Machine-learning estimates, not calculations

| Formula | Space group | System | Theory | Remark | Result |
|---|---|---|---|---|---|
| ordered crystalline IGZO | - | Se diffusing interstitially, q=0 | ML-predicted HSE06 | - | migration barrier 0.62 eV |
| HfO2 | Pca21 | La on Hf's site next to Na on Hf's site | ML-HSE06 | shallow levels aren't counted | (-/2-) level relative to the valence band maximum 1.25 eV |
| anatase titanium dioxide | - | diffusion of the Y_{Ti}-Va_{Ti} complex, q=-5 | ML-estimated r2SCAN | - | migration barrier 2.28 eV |
| 2H-MoS2 | P63/mmc | Ag on Mo's site next to Sn on Mo's site | ML-estimated HSE06 | - | association energy for E_F at the CBM (energy released on pairing) -0.92 eV |